# Learned estimates of DFT results (not calculations)

Ge15H13Se3 (space group P-1)
functional: ML-r2SCAN+rVV10
valence-band hole effective mass: 1.1 m_e

NbON (niobium oxynitride) (space group C2/m, no. 12), N–O antisite pair, charge: 0
functional: ML-r2SCAN
formation energy of a pair of neighbouring anti-site defects: 0.4 eV

tellurium strontium oxynitride glass (Sr/(Te+Sr) = 0.22, N/(N+O) = 0.09)
functional: ML-r2SCAN
remark: a learned potential made the glass
per-atom formation energy: -1.7 eV atom⁻¹

In2AlCrO6 (space group R3)
functional: ML-HSE06
predicted band gap: 3.7 eV

Ni₂In₃/CdTe (110) contact
functional: ML-r2SCAN
interface energy: 0.8 J m⁻²

SrCaHgAs₂ (space group Cmc2₁, no. 36), Li_Hg
functional: ML-DD-RSH-CAM
remark: further charges may be stable
(0/−1) acceptor level above the valence band: 0.0 eV

SbCl2F5 (space group Pbcn)
functional: ML-r2SCAN
ε_elec from r2SCAN: 2.3

CoH₆ (space group P6/mmm, no. 191), (112̄1) surface plane
functional: ML-RPBE
ΔE_N (RPBE): 1.7 eV